Learned estimates of DFT results (not calculations):

Calculations on an amorphous SiO₂/HfO₂ gate stack with 50% Mg–50% Yb oxide dipole layer with ML-r2SCAN meta-GGA (remark: a learned potential made the glass; this method failed a lab check; the HfO2 is largely crystalline) yield a Vth change of -0.306 V.
With ML-r2SCANh, we obtain for Ta₂Te₄PbBr₁₀O₂ (P2₁2₁2₁) a static ε_r of 12.8.
Calculations on spinel Ti₂SiN₄ with ML-r2SCAN meta-GGA yield an enthalpy of formation of -1.40 eV atom⁻¹.
Calculations on YAlTeO₆ (P3̄1c) with ML-r2SCAN meta-GGA yield a static ε_r of 11.4.
Calculations on Na₃MoO₅ (I4/mmm) with ML-r2SCAN+rVV10 (remark: without LO-TO splitting) yield a highest phonon wavenumber at q = 0 (without LO–TO splitting) of 984 cm-1.
Calculations on the LaPd₃/AlGaN₂ (0001) metal-semiconductor junction with ML-r2SCAN meta-GGA yield an interfacial energy of 1.24 J/m^2.
Calculations on Hf₂CrN₅ (Cmcm) with ML-r2SCAN meta-GGA yield an estimated energy band gap of 0.00 eV.
With ML-r2SCAN meta-GGA, we obtain for the (11̄1) facet of BaPdSc₂O₆ (P1̄) an ionisation energy of 5.11 eV.
With ML-r2SCAN meta-GGA, we obtain for Ba3Mn2S7 (I4/mmm) a plasma energy ħω_p of 2.39 eV.
Calculations on Mn₂FeRe₂C₂N (C2) with ML-r2SCAN meta-GGA yield a G of 130 GPa.
Calculations on ML GaS contacted by Hf (0001) with ML-r2SCAN+rVV10 yield a work per unit area to rigidly separate the interface of 5.47 J/m^2.
With an ML model of a dielectric-dependent hybrid + SOC, we obtain for the β-Al₁.₂₅In₀.₅Ga₀.₂₅O₃–β-Ga₀.₅Al₁.₅O₃ heterointerface, coherently strained to (010)-oriented β-Ga₂O₃ (remark: this method failed a lab check) a CBO (β-Al₁.₅Ga₀.₅O₃ − β-Al₁.₂₅In₀.₅Ga₀.₂₅O₃) of 1.07 eV.